the rhombohedral Sr3(VO4)2(01-15) surface (R-3m) (from the bulk band edges) was studied in ML-r2SCAN, where its ionization energy equals 6.9 eV.
Within ML-r2SCAN+rVV10 with HSE06 band edges, the Ba3As2O8(0001) (R-3m)/MgAl2Se4(0001) (R-3m) heterojunction is found to have a valence offset (film less substrate) of -0.6 eV.
monoclinic Ba(OH)2 (P2_1/c) was studied in ML-r2SCAN, where its mean electron effective mass equals 0.5 m_e.
Within ML-r2SCAN+rVV10, monoclinic AgPb2Br5 (C2/c) is found to have a hole mass of 1.3 m_e.